crystal	symmetry	theory	CBM effective mass [m0]
KZnInBr4	P21/m	ML-r²SCAN+rVV10	0.77
Tb2PdO4	Cmce, orthorhombic	ML-r²SCAN	0.75
Rb13Ag2P5	Cmcm	ML-r²SCAN+rVV10	0.31
Ag2CrO2(AsO4)	C2/m, monoclinic	ML-r²SCAN+U	6.7
PtMoF6	R-3, rhombohedral	ML-r²SCAN+U	6.8
TiTa2O6F2	P-3m1, trigonal	ML-r²SCAN+rVV10	1.04
NaScSnF6	P42nm, tetragonal	ML-r²SCAN	2.19
La2Tc2O7	Amm2	ML-r²SCAN+U	2.36